Surrogate-model predictions

{"compound": "o-HfO2", "space_group": "Pca21", "system": "Mo substituting for Hf paired with Zr at a Hf site", "method": "ML-estimated HSE06", "remark": "shallow levels aren't counted", "-1/-2 level, VBM-referenced [eV]": 5.18}
{"compound": "4H-SiC", "space_group": "P63mc", "system": "complex of Ti replacing a C atom and a Li interstitial", "method": "surrogate HSE06", "binding energy (positive if they attract) (Ti_C(0) + Li_i(+1) → Ti_C–Li_i(+1)) [eV]": 0.68}